These calculated values have been blurred a little, so none is exact

Within approximate HSE06, a vacancy on the Sr sublattice next to the Na-on-Sr substitution in tetragonal SrTiO3 (I4/mcm) (remark: sensitive to the host's soft mode; the perfect host can distort, which the reference lacks) is found to have a binding energy with the Fermi level at mid-gap of 0.11 eV.
A vacant Al site paired with Zn substituting for Al at nearest-neighbour distance in corundum (Al2O3) was studied in approximate HSE06 (remark: Zn_Al–v_Al can rearrange into a lower defect; v_Al can rearrange into a lower defect), where its energy released by the reaction Zn_Al(-1) + v_Al(0) → Zn_Al–v_Al(-1) equals 0.85 eV.
Within approximate HSE06, Mo on the In site next to a vacancy on the In site in bixbyite In2O3 is found to have a binding energy (positive if they attract) (Mo_In(+1) + v_In(-1) → Mo_In–v_In(0)) of 3.97 eV.
Ge on Si's site next to P on Si's site in beta-Si3N4 was studied in approximate HSE06 (remark: Ge_Si–P_Si(-3) has rearranged away from the named sites; some electrons of Ge_Si–P_Si(-3) may be the host's own), where its energy gain upon Ge_Si(-2) + P_Si(-1) → Ge_Si–P_Si(-3) equals -0.64 eV.
Within approximate HSE06, B on Be's site next to F on O's site in wurtzite BeO (P63mc) (remark: B_Be–F_O(-3) can rearrange into a lower defect; B_Be–F_O can rearrange into a lower defect) is found to have a -2/-3 ionization level above the VBM of 8.11 eV.
The Cl_Se-P_Se complex in bulk 2H-WSe2 was studied in approximate HSE06, where its binding energy when E_F lies at mid-gap equals 0.3 eV.
Within approximate HSE06, a complex of Sn substituting for Ga and Mg at a site normally held by Ga at nearest-neighbour separation in zinc-blende GaAs is found to have a binding energy of the 0 complex of 0.49 eV.
Within approximate HSE06, Ru migration by the interstitial mechanism in Y3Al5O12 (Ia-3d) (garnet, charge +1, unpaired electrons: 1) is found to have a migration barrier (along [1 1 1]) of 0.78 eV.
The B_Al-C_N complex in wurtzite AlN was studied in approximate HSE06, where its binding energy (positive if they attract) (B_Al(0) + C_N(-1) → B_Al–C_N(-1)) equals 0.61 eV.
Within approximate HSE06, C occupying one N site directly beside P substituting for Si in orthorhombic Si2N2O is found to have a neutral-state association energy of 4.68 eV.
Ti hopping via vacancies in ZnO (P63mc) (wurtzite, on Zn's site, paired with a vacancy of Zn, charge 0) was studied in approximate HSE06, where its activation energy for migration (within the (0 0 1) plane) equals 1.29 eV.
A complex of the Sb_Si substitutional defect and N at an interstitial site at nearest-neighbour separation in Si-I was studied in approximate HSE06, where its E(+1/0) − E_VBM equals 0.29 eV.
Within approximate r2SCAN, Zr(i), q = +4 in fluorite CaF2 (remark: 2 of the search's elastic bands or relaxations gave no result, which could hide a lower path; In r2SCAN a form with the displaced host atom further from the guest, or the host further rearranged, lies up to 0.8 eV below the lowest compact form; The r2SCAN search in 324 sites also met a path whose top is at only about 2.4 eV; The lowest form's or the saddle's largest moves, in the smaller cell and then in HSE06, add up to over 0.8 Å, so HSE06's value is less sure) is found to have a rate-limiting migration barrier (in all three dimensions) of 3.15 eV.
Mobile interstitial Ca in the +2 charge state in bixbyite Sc2O3 was studied in approximate HSE06, where its energy barrier for diffusion (excluding formation) (in all three dimensions) equals 2.2 eV.
A complex of a single F atom replacing O and a vacancy left by a missing O atom at nearest-neighbour separation in rhombohedral LaAlO3 was studied in approximate HSE06, where its binding energy (attraction positive) for F_O(+1) + v_O(+2) → F_O–v_O(+3) equals -0.02 eV.
Within approximate HSE06, a nearest-neighbor pair of the O vacancy and a Si_Hf substitution in HfSiO4 (I41/amd) is found to have a binding energy for all-neutral constituents of 0.53 eV.
The nearest-neighbour configuration of the Zn_Ga substitutional defect and Fe occupying one Ga site in monoclinic Ga2O3 was studied in approximate HSE06, where its 0/-1 thermodynamic level (from VBM) equals 1.5 eV.
A single S atom replacing O adjacent to a single Hf vacancy in monoclinic HfO2 (P21/c) was studied in approximate HSE06 (remark: S_O–v_Hf(0) can rearrange into a lower defect; S_O–v_Hf can rearrange into a lower defect; the host may rearrange around v_Hf(0)), where its neutral binding energy equals 7.15 eV.
Within approximate HSE06, the nearest-neighbour pair of the Li-on-Zn substitution and the Zn_Ga substitutional defect in InGaZnO4 (P2/m) (an ordered alloy) is found to have a binding energy with the Fermi level at the conduction band's bottom of -0.37 eV.
Within approximate r2SCAN, Nb_Ti + V_Ti complex in rock-salt TiN is found to have a migration energy (in all three dimensions) of 4.69 eV.
Within approximate HSE06, B at a site normally held by Si as a nearest neighbour of B substituting for Si in 3C-SiC (F-43m) is found to have a position of the 0/-1 level above the VBM of 0.64 eV.
Cadmium at a gallium site paired with a lithium interstitial in wurtzite GaN was studied in approximate HSE06, where its binding energy for Cd_Ga(-1) + Li_i(+1) → Cd_Ga–Li_i(0) equals 0.48 eV.
Interstitial carbon diffusion in AlAs (F-43m) (zinc-blende, charge 0, unpaired electrons: 2) was studied in approximate r2SCAN (remark: The search reached its limit of time before it had tried every likely hop, so a lower path is likelier than usual; If the spin changes on the way, to 0 unpaired electrons, the barrier in r2SCAN could be as low as 0.93 eV; If the spin changes on the way, to 0 unpaired electrons, the barrier in HSE06 could be as low as 0.80 eV), where its hopping barrier for long-range diffusion (in all three dimensions) equals 1.76 eV.
Within approximate HSE06, B occupying one Mg site and substitutional Ti on the Mg site side by side in rock-salt MgO (remark: B_Mg–Ti_Mg can rearrange into a lower defect) is found to have an energy gain upon B_Mg(-1) + Ti_Mg(0) → B_Mg–Ti_Mg(-1) of 0.04 eV.